# Neural-network predictions for real and hypothetical materials (not calculations)

When HoBe2Ga5O11 [Ima2] is calculated with ML-r2SCAN+U, the bulk modulus K is 179 GPa.

When AgInGa [Fmmm] is calculated with ML-DFT-r2SCAN, the bulk modulus K is 65 GPa.